Machine-learning estimates, not calculations

When cubic AuZn(110)/orthorhombic FeAl₃Si₂(001) is calculated with estimated r²SCAN+rVV10, the work of separation (WoS) is 2.78 J m-2.

We ran estimated r²SCAN+rVV10 on Na(110) on Nb₂C(01−11) (anti-CdI2 type) (remark: this method has passed no lab check, and failed one on pairs that react) and found that its interfacial cleavage energy is 1.24 J m-2.